Mg3SeTe2 (#9), H_{i}, under the most favorable growth conditions for the defect / ML-r2SCAN+rVV10 with HSE06 band edges (remark: further charges may be stable) / formation energy with Fermi level at valence band top (charge +1) 0.59 eV
Cu2MgRaSe4 (I-4) / ML-r²SCAN / hole mass (in the ab plane) 1.18 m_e